Estimated by a model fitted to DFT

| compound | case | functional | remark | result |
|---|---|---|---|---|
| m-HfO2 | complex of one Mn atom in place of a host Hf atom and the F_i defect at nearest-neighbour separation | estimated HSE06 | shallow levels aren't counted | (+1/0) level measured from the valence band maximum 0.8 eV |
| diamond cubic silicon | vanadium interstitial defect next to a substitutional gallium atom | estimated HSE06 | - | pairing energy (positive = bound) for Ga_Si⁻ + vanadium_i⁺ ⇌ (Ga_Si-vanadium_i)⁰ 0.66 eV |